Q: What does ML-HSE06+SOC give for Si0.25Ge0.75/Si0.5Ge0.5 on Si0.75Ge0.25(001) (remark: this method failed a lab check)?
A: The valence band offset E$_v$(first layer) − E$_v$(second layer) is 0.27 eV.

Task: estimate the ML-HSE06+SOC result for the junction between In$_{0.4375}$Al$_{0.5625}$As$_{0.75}$Sb$_{0.25}$ and In$_{0.8125}$Al$_{0.1875}$P (substrate: In$_{0.125}$Ga$_{0.875}$As(001)) (remark: this method failed a lab check).
Answer: valence band offset E$_v$(first layer) − E$_v$(second layer) 0.76 eV

Q: What does ML-r2SCAN+rVV10 give for AgAs$_2$LaMg in P3m1?
A: The valence-band hole effective mass is 0.43 mₑ.

Task: estimate the ML model of the study of adsorption in HSE06+D4 (starting from r2SCAN's structures) result for PdS$_6$Ta$_3$(0001) in P6$_3$22.
Answer: adsorption energy ΔE_O calculated with HSE06+D4 2.11 eV

Q: What does ML-HSE06 on a learned potential's paths give for $\mathrm{V_{O}}$ migration in O$_3$SnTi in P6$_3$22 (ion charge: -2, path: the easiest)?
A: The activation energy for migration is 0.88 eV.

Task: estimate the ML-r²SCAN result for C$_3$Rh$_2$Sb$_{21}$Sc in F$\bar{4}$3m (remark: without LO-TO splitting).
Answer: highest-frequency Γ mode without LO–TO splitting 583 cm⁻¹

Q: What does ML-r2SCAN+rVV10 give for amorphous tantalum magnesium oxide (Mg/(Ta+Mg) = 0.09) (remark: a learned potential made the glass)?
A: The mass density is 7.36 g/cm3.

Task: estimate the ML-r2SCAN+rVV10 with HSE06 band edges result for Ta$_2$O$_5$(111) covered by Y(0001).
Answer: n-type Schottky barrier height 0.54 eV